Q: What does an ML model of a dielectric-dependent hybrid + SOC give for the NaTa₀.₅Nb₀.₅O₃/LaScO₃ heterojunction, (001) orientation, at the in-plane lattice constant of SrHfO₃ (remark: this method failed a lab check)?
A: The Ec(LaScO₃) - Ec(NaTa₀.₅Nb₀.₅O₃) is 2.59 eV.

Task: estimate the ML model of a dielectric-dependent hybrid + SOC result for the KTaO₃/KNb₀.₂₅Sb₀.₇₅O₃ heterojunction, (001) orientation, at the in-plane lattice constant of PrScO₃ (remark: this method failed a lab check).
Answer: Ec(KNb₀.₂₅Sb₀.₇₅O₃) - Ec(KTaO₃) -1.12 eV

Q: What does an ML model of a dielectric-dependent hybrid + SOC give for the β-(Al₀.₇₅In₀.₂₅)₂O₃/β-Al₀.₂₅In₀.₂₅Ga₁.₅O₃ heterojunction, (010) orientation, at the in-plane lattice constant of β-Al₀.₅Ga₁.₅O₃ (remark: this method failed a lab check)?
A: The Ec(β-Al₀.₂₅In₀.₂₅Ga₁.₅O₃) - Ec(β-Al₁.₅In₀.₅O₃) is -0.82 eV.

Task: estimate the ML model of a dielectric-dependent hybrid + SOC result for the KTaO₃/LaYO₃ heterojunction, (001) orientation, at the in-plane lattice constant of NaNbO₃ (remark: this method failed a lab check).
Answer: Ec(LaYO₃) - Ec(KTaO₃) 3.26 eV